ML-r2SCAN predicts that amorphous Si44Mo34Ca22 oxynitride with 50% N (remark: a learned potential made the glass) has a static dielectric constant of 13.4.
ML-r2SCAN gives melt-quenched amorphous Se–H (82 at.% Se and 18 at.% H, 2.651 g/cc) (remark: a learned potential made the glass) a static dielectric constant of 11.0.
ML-r2SCAN gives melt-quenched amorphous Ge–As–Sb–Te (28 at.% Ge, 13 at.% As, 40 at.% Sb and 19 at.% Te) (remark: a learned potential made the glass) a static dielectric constant of 34.9.
ML-r2SCAN predicts that melt-quenched amorphous titanium silicon zirconium oxide (Ti$_{0.77}$Si$_{0.19}$Zr$_{0.04}$O$_2$) (remark: a learned potential made the glass) has a static dielectric constant of 20.7.
ML-r2SCAN gives amorphous In18Se43S39 (remark: a learned potential made the glass) a static dielectric constant of 12.1.
ML-r2SCAN gives melt-quenched amorphous SnAlGaO$_x$ (Sn:Al:Ga = 53:26:21) (remark: a learned potential made the glass) a static dielectric constant of 12.7.
ML-r2SCAN predicts that amorphous Mg58P20Si16N6 oxide (remark: a learned potential made the glass) has a static dielectric constant of 7.6.
ML-r2SCAN gives melt-quenched amorphous Si-Ba-Al-O-N (cation ratio Si:Ba:Al = 55:37:8, N/(N+O) = 0.31) (remark: a learned potential made the glass) a static dielectric constant of 10.9.
ML-r2SCAN gives melt-quenched amorphous TaAlNbHfO$_x$ (Ta:Al:Nb:Hf = 58:18:14:10) (remark: a learned potential made the glass) a static dielectric constant of 16.3.
ML-r2SCAN gives amorphous Nb89Si8Ta3 oxide (remark: a learned potential made the glass) a static dielectric constant of 21.3.
ML-r2SCAN gives melt-quenched amorphous SiWO$_x$ (Si:W = 69:31) (remark: a learned potential made the glass) a static dielectric constant of 5.36.
ML-r2SCAN predicts that melt-quenched amorphous Al–As–H (64 at.% Al, 25 at.% As and 11 at.% H, 2.212 g/cc) (remark: a learned potential made the glass) has a static dielectric constant of 14.3.
ML-r2SCAN predicts that melt-quenched amorphous SnZnMgO$_x$ (Sn:Zn:Mg = 57:24:19) (remark: a learned potential made the glass) has a static dielectric constant of 14.0.
ML-r2SCAN predicts that melt-quenched amorphous Mg-Lu-O-N (cation ratio Mg:Lu = 85:15, N/(N+O) = 0.26) (remark: a learned potential made the glass) has a static dielectric constant of 12.2.
ML-r2SCAN predicts that melt-quenched amorphous Si-Nb-O-N (cation ratio Si:Nb = 74:26, N/(N+O) = 0.58) (remark: a learned potential made the glass) has a static dielectric constant of 10.7.
ML-r2SCAN gives melt-quenched amorphous silicon hafnium oxide (Si$_{0.76}$Hf$_{0.24}$O$_2$) (remark: a learned potential made the glass) a static dielectric constant of 5.69.